Machine-learning estimates, not calculations

cubic ScPd3(100)/orthorhombic BaCl2(001) stack by estimated r2SCAN+rVV10 (remark: this method failed a lab check: work of separation) → W_sep 0.86 J/m^2
monoclinic Ta6S(001)/TiSi2(010) [Cmcm] stack by estimated r2SCAN+rVV10 → W_sep 4.1 J/m^2